Estimated by a model fitted to DFT

* ZnP2 (001) (P43212) on Rb2PtCl6 (100) (Fm-3m): surrogate r2SCAN+rVV10 work of separation W_sep 0.34 J m⁻²